At the ML-DFT (r2SCAN) level, the (100) LaCu2Al2 surface (space group P4/nmm) shows a vacuum work function of 3.85 eV.
At the ML-DFT (r2SCAN) level, the (100) face of NaTiO(AsO4) (space group P2_1/c) shows a γ_surf of 0.74 J m⁻².
At the ML-r²SCAN+rVV10 level, glassy Al31Ga26Ag22Ge21 (remark: a learned potential made the glass) shows an elastic modulus (E) of 70 GPa.
According to ML-DFT (r2SCAN), NbTi2 (space group I4/mmm) has a ΔHf of 0.08 eV per atom.
At the ML-RPBE level, the (111) BaCu4Ag surface (space group F-43m) shows a RPBE adsorption energy of H of -0.38 eV.
According to ML-DFT (r2SCAN), the (010) RuIn8(PF6)7F6 surface (space group P1) has a γ_surf of 0.07 J m⁻².
At the ML-DFT (r2SCAN) level, the (01-1) surface of C7H9AuN4S2 (space group P-1) shows a valence band maximum below the vacuum level of 5.76 eV.
According to ML-r²SCAN+rVV10, BaMgTe2 (space group R-3m) (remark: without LO-TO splitting) has a top zone-centre optical mode of 203 cm-1.
At the ML-DFT (r2SCAN) level, Ru3Lu on top of a-HfSiO4 (remark: a learned potential made the glass; this method failed a lab check) shows an effective work function of 4.04 eV.
At the ML-r²SCAN+rVV10 level, the (131) Li2Y3Ge3 surface (space group Cmcm) shows a vacuum work function of 3.55 eV.
According to ML-r²SCAN+rVV10, 2L-Sn2FeCl10 (remark: this method failed a lab check) has a work of separation of 0.200 J m⁻².
According to ML-hybrid DFT (HSE06), the (010) MgMnGe2O6 surface (space group C2/c) (from the bulk band edges) has a valence band maximum below the vacuum level of 6.47 eV.
At the ML-r²SCAN+rVV10 level, 2L-(IO)2SO4 (remark: this method failed a lab check) shows a work of separation of 0.266 J m⁻².
According to ML-r²SCAN with HSE06 band edges, interstitial H in Zn2TiON2 (space group P2_1) (remark: further charges may be stable) has a (+1/0) CTL above the VBM of 2.95 eV.
At the ML-hybrid DFT (HSE06) level, Ge27Si16Sb6Te18S33 glass (remark: a learned potential made the glass) shows an estimated electronic gap not counting tail states of 1.88 eV.
At the ML-DFT (r2SCAN) level, CdRuO3 (space group R-3) shows a hole effective mass mp* of 3.5 m0.
At the ML-HSE06, on the structure from r²SCAN+U level, nickelous sulfate (space group P2/c) shows a high-frequency dielectric constant of 3.00.
According to ML-DFT (r2SCAN), MnCrCu2Sb2 (space group C2/m) has a B0 of 81 GPa.
According to ML-r²SCAN+U, BiTiO3 (space group Ima2) has an ωp of 2.05 eV.
According to an ML model of a learned potential, Ge13Sb8Se59S20 glass has a density of 3.88 g/cm3.
At the ML-r²SCAN+rVV10 with HSE06 band edges level, Fm-3m SrCl2(111) on C2/m Sb2AsS2(20-1) shows a VBO (SrCl2 − Sb2AsS2) of -3.56 eV.
According to an ML model of a learned potential, amorphous Sc59Si24Sr17 oxide has a density of 3.65 g/cm3.
According to ML-r²SCAN with HSE06 band edges, Rh3Te2 on GaP(001) (remark: this method failed a lab check) has an n-type Schottky barrier height of 1.39 eV.
According to ML-DFT (r2SCAN), KNd(SO4)2 (space group C2/m) (remark: 4f levels left out) has an estimated Eg of 6.09 eV.
At the ML-DFT (r2SCAN) level, Sc4Zn3GaCu12 (space group P-4) shows an ωp of 3.90 eV.
According to ML-r²SCAN+rVV10 with HSE06 band edges, TiNiSn(100) [F-43m] with an YSe(100) [Fm-3m] overlayer (remark: this method failed a lab check) has an n-type Schottky barrier height of 0.01 eV.
At the ML-DFT (r2SCAN) level, the Ag–Al antisite pair in silver thioaluminate (space group I-42d) (charge: 0) shows a formation energy of a pair of neighbouring anti-site defects of 2.10 eV.
According to ML-hybrid DFT (HSE06), PbMgNiF6 (space group P-31c) has a high-frequency dielectric constant of 2.42.
At the ML-DFT (r2SCAN) level, the (201) Ta4Ru5In surface (space group P4/mmm) shows a γ_surf of 2.21 J m⁻².
At the ML-DFT (r2SCAN) level, (La2O3)0.361(SiO2)0.639 glass (remark: a learned potential made the glass) shows an E_form of -3.39 eV per atom.
At the ML-r²SCAN+D3 level, As29Sb16Te24S31 glass (remark: a learned potential made the glass) shows an estimated electronic gap not counting tail states of 1.36 eV.
At the ML-r²SCAN+rVV10 with HSE06 band edges level, CuGaSe2(101) [I-42d] with a Ni2Si(101) [Pnma] overlayer (remark: this method failed a lab check) shows an n-type Schottky barrier height of 0.60 eV.